| Crystal | Theory | Remark | n-SBH [eV] |
|---|---|---|---|
| Hf2S(0001)/cubic CdS(100), lattice match 2 | ML-r²SCAN+rVV10 with HSE06 band edges | this method failed a lab check | 0.28 |
| Pd(100)/BiGaO3(001) | ML-r²SCAN+rVV10 with HSE06 band edges | this method failed a lab check | 1.09 |
| Ti(0001)/V2O5(001) | ML-r²SCAN+rVV10 with HSE06 band edges | this method failed a lab check | 0.23 |
| P6/mmm TaB2(10-11) on P-3m1 ZrSe2(0001) | ML-r²SCAN+rVV10 with HSE06 band edges | this method failed a lab check | 0.13 |
| Im-3m Nb(100) on Pbca PdSe2(001) | ML-r²SCAN+rVV10 with HSE06 band edges | this method failed a lab check | 0.40 |
| Ni3Se2(10-11)/c-BN(110) | ML-r²SCAN+rVV10 with HSE06 band edges | this method failed a lab check | 2.49 |
| Fe(110)/MgNb2O6(010) | ML-r²SCAN+rVV10 with HSE06 band edges | this method failed a lab check | 1.08 |
| δ-NbN(100)/YPO4(100) | ML-r²SCAN+rVV10 with HSE06 band edges | this method failed a lab check | 2.57 |
| P21/c Co2Al9(001) on F-43m ZnS(110) | ML-r²SCAN+rVV10 with HSE06 band edges | this method failed a lab check | 1.36 |
| bcc W(100)/SrCuAs(10-10) | ML-r²SCAN+rVV10 with HSE06 band edges | this method failed a lab check | 0.59 |
| LaSe(100)/Rb2CaH4(001) | ML-r²SCAN+rVV10 with HSE06 band edges | this method failed a lab check | 0.49 |
| RhSi(110)/HgCdO2(11-1) | ML-r²SCAN+rVV10 with HSE06 band edges | this method failed a lab check | 0.04 |